Learned estimates of DFT results (not first-principles results):

[ML-r²SCAN+rVV10 with HSE06 band edges] KIn5Se8 (P-4, no. 81), Fe_K, at the defect's most favorable μ limit (remark: further charges may be stable): formation energy with the Fermi level at midgap = 1.12 eV
[ML-r²SCAN with HSE06 band edges] CuTiO3 (P1, no. 1), F_O, at the defect's most favorable μ limit (remark: further charges may be stable): formation energy with the Fermi level at midgap = -0.19 eV
[ML-r²SCAN+rVV10 with HSE06 band edges] TbGeSe3 (P21/c, no. 14), V_Tb, at the defect's most favorable μ limit (remark: further charges may be stable): formation energy with the Fermi level at midgap = 1.33 eV
[ML-r²SCAN with HSE06 band edges] TaON (C2/m), Co on Ta's site, in the growth that favours it most (remark: further charges may be stable): formation energy with the Fermi level at midgap = 5.41 eV
[ML-r²SCAN with HSE06 band edges] Ag2MgSiSe3S (Cm, no. 8), Cr_Mg, at the defect's most favorable μ limit (remark: further charges may be stable): formation energy with the Fermi level at midgap = 0.90 eV
[ML-r²SCAN with HSE06 band edges] YSF (P21/m, no. 11), S_F, at the defect's most favorable μ limit (remark: further charges may be stable): formation energy with the Fermi level at midgap = 1.39 eV
[ML-r²SCAN with HSE06 band edges] PbHfS3 (Pnma), interstitial S, in the growth that favours it most (remark: further charges may be stable): formation energy with the Fermi level at midgap = 1.35 eV
[an ML model of the study of a defect (r²SCAN, against HSE06's band edges)] Mg3ZnTe4 (I4), interstitial Mg (remark: further charges may be stable): E_f(defect) at EF = (EV + EC)/2 for the most favorable chemical potentials = 1.28 eV
[an ML model of the study of a defect (r²SCAN, against HSE06's band edges, with one trapped carrier's self-interaction removed)] BAl7N8 (Cm, no. 8), Be_Al (remark: further charges may be stable): E_f(defect) at EF = (EV + EC)/2 for the most favorable chemical potentials = 0.48 eV
[ML-r²SCAN with HSE06 band edges] InHf9TaO21 (P-1), Gd on Ta's site, in the growth that favours it most (remark: further charges may be stable): formation energy with the Fermi level at midgap = 0.46 eV
[ML-r²SCAN with HSE06 band edges] olivine-type MgAl2S4, H_i, at the defect's most favorable μ limit (remark: further charges may be stable): formation energy with the Fermi level at midgap = 1.68 eV
[ML-r²SCAN with HSE06 band edges] Lu6Si4O17 (P2/c), Cl on O's site, in the growth that favours it most (remark: further charges may be stable): formation energy with the Fermi level at midgap = 1.15 eV